Surrogate-model predictions for known or invented materials:

ML-r²SCAN gives SrTiCu₂ in Fm3̄m a reflectivity at the dip of 35 %.
ML-r²SCAN predicts that YMgNi2Pd4 in Amm2 has a reflectivity at the dip of 50 %.
ML-r²SCAN predicts that AlAgY in P6̄m2 has a reflectivity at the dip of 34 %.
ML-r²SCAN predicts that HfTi2AgN in P4/mmm has a reflectivity at the dip of 47 %.
ML-r²SCAN predicts that Rh₃Zr₂Sc in P4/mmm has a reflectivity at the dip of 33 %.
ML-r²SCAN predicts that GaPd₃La in Cm has a reflectivity at the dip of 48 %.
ML-r²SCAN predicts that ZnFeTaMn in P4mm has a reflectivity at the dip of 49 %.
ML-r2SCAN+rVV10 gives Pd₃Bi₃NiZr₂La₂ in Cmmm a reflectivity at the dip of 45 %.